# Output of a DFT surrogate for real and hypothetical materials (not calculations)

When Fm-3m Al(110) on Fm-3m Rh2P(110), fit 3 is calculated with ML-r2SCAN+rVV10 (remark: this method failed a lab check), the work of separation is 3.46 J/m². We ran ML-r2SCAN+rVV10 on Fm-3m CdF2(111) on I4/mmm TaNi2(110) (remark: this method failed a lab check) and found that its work of separation is 1.91 J/m². We ran ML-r2SCAN+rVV10 on RbSmO2(10-14) [R-3m]/BeTe(110) [F-43m] (remark: this method failed a lab check) and found that its work of separation is 0.50 J/m². We ran ML-r2SCAN+rVV10 on Sb2Te2Se(0001) [R-3m]/SiO2(101) [P41212], lattice match 2 (remark: this method failed a lab check) and found that its work of separation is 0.79 J/m². When In(101) [I4/mmm]/SnSe2(0001) [P-3m1] is calculated with ML-r2SCAN+rVV10 (remark: this method failed a lab check), the work of separation is 0.71 J/m². When NaTmS2(0001) [R-3m]/InP(110) [F-43m] is calculated with ML-r2SCAN+rVV10 (remark: this method failed a lab check), the work of separation is 0.32 J/m². When Ti(10-11) [P63/mmc]/Ca3GeO(001) [Imma] is calculated with ML-r2SCAN+rVV10 (remark: this method failed a lab check), the work of separation is 1.57 J/m². When KF(100) [Fm-3m]/BiOF(001) [P4/nmm] is calculated with ML-r2SCAN+rVV10 (remark: this method failed a lab check), the work of separation is 0.37 J/m². We ran ML-r2SCAN+rVV10 on Ni2In3(01-11) [P-3m1]/MgF2(110) [P42/mnm] (remark: this method failed a lab check) and found that its work of separation is 0.44 J/m². We ran ML-r2SCAN+rVV10 on Pm-3m NiAl(110) on Pmmn RuB2(001), fit 4 (remark: this method failed a lab check) and found that its work of separation is 3.46 J/m². We ran ML-r2SCAN+rVV10 on IrGe(001) [Pnma]/PtSi(101) [Pnma] (remark: this method failed a lab check) and found that its work of separation is 2.72 J/m². We ran ML-r2SCAN+rVV10 on MgAu(100) [Pm-3m]/RbF(100) [Fm-3m] (remark: this method failed a lab check) and found that its work of separation is 0.52 J/m². When Si3N4(10-10) [P63/m]/Lu2O3(110) [Ia-3] is calculated with ML-r2SCAN+rVV10 (remark: this method failed a lab check), the work of separation is 2.82 J/m². When YSi2(10-10) [P6/mmm]/Nb3Al2C(100) [P4132] is calculated with ML-r2SCAN+rVV10 (remark: this method failed a lab check), the work of separation is 3.33 J/m². When Ta5N6(10-10) [P63/mcm]/Ti3S4(10-10) [P63/m] is calculated with ML-r2SCAN+rVV10 (remark: this method failed a lab check), the work of separation is 2.99 J/m². We ran ML-r2SCAN+rVV10 on Fm-3m LiF(100) on R-3m KPrTe2(0001) (remark: this method failed a lab check) and found that its work of separation is 0.15 J/m². When Bi2Te3(0001) [R-3m]/CdTe(110) [F-43m] is calculated with ML-r2SCAN+rVV10 (remark: this method failed a lab check), the work of separation is 0.22 J/m². When NbP(001) [I41md]/Mo2N(001) [I41/amd] is calculated with ML-r2SCAN+rVV10 (remark: this method failed a lab check), the work of separation is 4.09 J/m². When AlGaN2(100) [Pmc21] [wurtzite (11-20)]/BiVO4(110) [C2/c] is calculated with ML-r2SCAN+rVV10 (remark: this method failed a lab check), the work of separation is 1.43 J/m². When In(110) [I4/mmm]/AlAs(110) [F-43m] is calculated with ML-r2SCAN+rVV10 (remark: this method failed a lab check), the work of separation is 0.78 J/m². When NdMg2(111) [Fd-3m]/Cu3Al(001) [Pmmn] is calculated with ML-r2SCAN+rVV10 (remark: this method failed a lab check), the work of separation is 2.50 J/m². We ran ML-r2SCAN+rVV10 on ZnSiAs2(110) [I-42d]/Ba3As14(011) [P21/c] (remark: this method failed a lab check) and found that its work of separation is 0.42 J/m². We ran ML-r2SCAN+rVV10 on Im-3m Na(100) on Fm-3m LiI(100) (remark: this method failed a lab check) and found that its work of separation is 0.15 J/m². When CaZn2As2(10-11) [P-3m1]/CuInS2(101) [I-42d] is calculated with ML-r2SCAN+rVV10 (remark: this method failed a lab check), the work of separation is 0.61 J/m².